Estimated by a model fitted to DFT

surrogate r²SCAN+rVV10 predicts that a film of rhombohedral ScCl3(0001) on trigonal MgI2(0001) has a work of separation of 0.17 J/m².
surrogate r²SCAN+rVV10 predicts that P42/mnm TiO2(100) on P4/nmm ThOSe(001) has a work of separation of 0.26 J/m².
surrogate r²SCAN+rVV10 predicts that a film of tetragonal Dy2O2Te(103) on rhombohedral KYS2(10-14) has a work of separation of 1.04 J/m².
surrogate r²SCAN+rVV10 gives a film of orthorhombic TaB(010) on tetragonal AgAlTe2(101) (remark: this method failed a lab check: work of separation) a work of separation of 2.61 J/m².
surrogate r²SCAN+rVV10 predicts that a film of tetragonal Ni3P(100) on cubic AlSb(110) (remark: this method failed a lab check: work of separation) has a work of separation of 1.91 J/m².
surrogate r²SCAN+rVV10 gives a film of cubic AlSb(111)A on cubic RuTe2(111) a work of separation of 1.74 J/m².
surrogate r²SCAN+rVV10 gives a film of hexagonal NbGe2(0001) on cubic C(111) (remark: this method failed a lab check: work of separation) a work of separation of 5.14 J/m².
surrogate r²SCAN+rVV10 gives Cu3Au(111) on Mo5Si3(101) (W5Si3 structure) (remark: this method has passed no lab check, and failed one on pairs that react) a work of separation of 3.27 J/m².
surrogate r²SCAN+rVV10 gives a film of hexagonal ThIr5(10-10) on hexagonal AlN(10-10) (remark: this method failed a lab check: work of separation) a work of separation of 2.58 J/m².
surrogate r²SCAN+rVV10 gives Hf(0001) on Ta2Si(112) (CuAl2 structure) (remark: this method has passed no lab check, and failed one on pairs that react) a work of separation of 4.31 J/m².
surrogate r²SCAN+rVV10 predicts that P63/mmc Re(10-10) on P63/mmc Ti2InN(10-10) has a work of separation of 2.89 J/m².
surrogate r²SCAN+rVV10 predicts that Pnma GeS(100) on Fm-3m LiI(111) has a work of separation of 0.36 J/m².
surrogate r²SCAN+rVV10 gives a film of cubic GaAs(100) on cubic InP(110) a work of separation of 0.99 J/m².
surrogate r²SCAN+rVV10 gives Al(111) on YB2(10−11) (aluminium diboride structure) (remark: this method has passed no lab check, and failed one on pairs that react) a work of separation of 2.36 J/m².
surrogate r²SCAN+rVV10 predicts that the interface between Pd(111) and PdSi(011) (remark: this method has passed no lab check, and failed one on pairs that react) has a work of separation of 3.79 J/m².
surrogate r²SCAN+rVV10 gives P-6m2 NbN(10-10) on P21 HfZrO4(001) [ferroelectric hafnia (100)] (remark: this method failed a lab check: work of separation) a work of separation of 0.91 J/m².